Estimated by a model fitted to DFT

| Compound | Method | Remark | Result |
|---|---|---|---|
| hexagonal TaB2 (10-11) deposited on cubic GeTe (110) | ML-predicted r²SCAN+rVV10 | this method failed a lab check: work of separation | separation work 1.33 J/m² |
| bcc Na (110) deposited on tetragonal TaAs (001) | ML-predicted r²SCAN+rVV10 | - | separation work 1.16 J/m² |
| Au (001)/BiOCl (001) interface | ML-predicted r²SCAN+rVV10 | this method failed a lab check: a work of adhesion's change between two substrates | ideal work of separation (W_sep) 0.42 J/m² |
| MoSi2-type TaNi2 (110) deposited on orthorhombic LiC (101) | ML-predicted r²SCAN+rVV10 | this method failed a lab check: work of separation | separation work 1.84 J/m² |